Machine-learning estimates, not calculations

ML-predicted r²SCAN+rVV10 predicts that a film of Nb3Si2(111) on FeP2(001) (remark: this method failed a lab check: work of separation) has a work of separation of 4.15 J/m².
ML-predicted r²SCAN+rVV10 gives a film of Zn(0001) on ZrB2(0001) a work of separation of 3.19 J/m².
ML-predicted r²SCAN+rVV10 predicts that a film of Au(111) on Hf(10-11) has a work of separation of 4.03 J/m².
ML-predicted r²SCAN+rVV10 predicts that P42/mnm Ti2N(110) on I41/amd GdVO4(100) (remark: this method failed a lab check: work of separation) has a work of separation of 3.04 J/m².